Estimates, from a fitted model

For each compound: ML-estimated Young's modulus [gigapascals]; ML-estimated bulk modulus B [GPa]; ML-estimated enthalpy of formation from the elements [eV/atom]; ML-estimated thermal conductivity [W/(m K)]; ML-estimated mean atomic volume [Å³]
Nb₀.₈Hf₀.₂C₀.₈₇ = 427 260 -0.78 24.7 11.92
Zr₀.₆₁Y₀.₃₉O₁.₉₂₆ = 230 160 -3.84 2.61 12.65
SrAl₉Ni₂ = 126 80 -0.36 46.4 17.80
TaC₀.₈₄₆N₀.₀₉₄ = 486 340 -0.76 31.6 11.16
CoCeV = 78 90 -0.18 4.55 17.61
Zr₀.₂₄Nb₀.₇₆Ge = 241 160 -0.62 11.1 16.99
CuIr₇ = 420 310 0.03 102 13.93
K₂.₈₅Cs₀.₁₅P₃H₅N = 20.2 13 -0.37 1.11 19.01
Yb₂Al₃ = 103 66 -0.43 19.7 21.8
CrCdRh = 152 140 -0.09 24.4 15.48
ZnCdB = 113 90 0.01 44.9 13.95
TaAu₄Cu = 140 180 -0.07 31.3 16.11
CuCdZrSe₃ = 58 49 -0.93 0.98 22.5
Hf4B7P5 = 315 190 -0.92 24.9 12.21
SnSe₄Ge₃ = 40.4 35 -0.33 0.84 24.2
Li₂Pd₃O₄ = 102 120 -1.14 9.2 11.12